{"formula": "CsLiZrSe3", "sg": "P2_1/m", "xc": "ML-r2SCAN+SOC", "valence spin splitting [meV]": 0.00}